Estimated by a model fitted to DFT

Compound; Symmetry; System; Method; Result
GeO2; P3121; substitutional Br on the O sublattice diffusing with a O vacancy, q = +3, α-quartz; ML-estimated r2SCAN; long-range migration barrier 2.67 eV
zinc-blende CdTe; -; interstitial Au in charge state -1; ML-estimated r2SCAN; activation energy for migration 0.75 eV
Ga2O3; -; Au_i(+2), β-phase; ML-predicted r2SCAN; activation energy for migration 0.65 eV
SiC; P63mc; Zn_int^+1, 4H; ML-predicted HSE06; kinetic barrier to long-range diffusion 1.16 eV
Ge; Fd-3m; +1 state of the interstitial Ta atom, diamond-cubic; ML-r2SCAN; energy barrier for diffusion (excluding formation) 1.57 eV
MgO; -; vacancy-mediated C_O (V_O partner), q = +2, rock-salt; surrogate HSE06; hopping barrier for long-range diffusion 2.88 eV
GaAs; F-43m; -3 state of Ga-site Fe with an adjacent Ga vacancy, zinc-blende; ML-predicted r2SCAN; energy barrier for diffusion (excluding formation) 1.96 eV
ZnSe; -; -2 state of Si_i, zinc-blende; ML-r2SCAN; rate-limiting migration barrier 0.95 eV
HfO2; -; Ba in interstitial configuration, q = +2, polar orthorhombic; ML-HSE06; migration barrier 1.94 eV
fcc Au; -; interstitial He; ML-estimated r2SCAN; migration barrier 0.13 eV
Si2N2O; Cmc21; diffusing Sc interstitials in charge state +3, orthorhombic; ML-estimated r2SCAN; migration barrier 1.02 eV
Sc2O3; -; +1 state of vacancy-assisted I on O sites (with V_O), bixbyite; surrogate r2SCAN; rate-limiting migration barrier 3.15 eV
SiGe; -; Ta_i [+2], ordered zinc-blende; ML-r2SCAN; migration barrier 2.24 eV
Al2O3; C2/m; interstitial Mn diffusion, θ-phase, charge +3; surrogate r2SCAN; migration energy 1 eV
SnO2; P42/mnm; interstitial Zr atom [+2], rutile; estimated HSE06; migration energy 1.63 eV
TiO2; P42/mnm; migration of interstitial tellurium, rutile, charge +6; ML-estimated r2SCAN; energy barrier for diffusion (excluding formation) 1.81 eV
NiSi; Pnma; S migration by the vacancy mechanism, orthorhombic, on Si's site, paired with a vacancy of Si; estimated r2SCAN; rate-limiting migration barrier 1.49 eV
Cu2O; Pn-3m; interstitial Mo atom with charge 0, cuprite; ML-predicted HSE06; energy barrier for diffusion (excluding formation) 0.81 eV
garnet Y3Al5O12; -; S_int [0]; surrogate r2SCAN; hopping barrier for long-range diffusion 0.86 eV
ZnTe; -; Mo(i), q = +2, zinc-blende; estimated r2SCAN; diffusion barrier 1.03 eV
BAs; -; vacancy-assisted Re on B sites (with V_B) [+2], zinc-blende; ML-HSE06; migration barrier 3.82 eV
ZrO2; P42/nmc; interstitial Ge in the +2 charge state, tetragonal; ML-predicted r2SCAN; migration enthalpy 1.77 eV
LiTaO3; -; Co(i)(0), rhombohedral; ML-HSE06; migration barrier 0.81 eV
HfSiO4; -; C interstitial in charge state +2, zircon-type; estimated r2SCAN; kinetic barrier to long-range diffusion 1.66 eV